According to ML-HSE06, Co8Sn4Sb4As2Se3 (P-3m1) has a predicted VBM–CBM gap of 0.0 eV.